For Zn3Bi2, the room-temperature ML-estimated rigidity modulus is 15 gigapascals.
For Na3IrC6N6, the room-temperature ML-estimated volume per atom V₀ is 18.2 Å³ per atom.
For Sr2Se3, the room-temperature ML-estimated band gap is 2.2 eV.
For Ca4Si0.1Ge0.9N4, the room-temperature ML-estimated volume per atom V₀ is 15.5 Å³ per atom.